# Output of a DFT surrogate for possibly hypothetical materials

We ran ML-r2SCAN on Zn3Cu on amorphous Al2O3 (remark: a learned potential made the glass; this method failed a lab check) and found that its effective work function is 3.88 eV.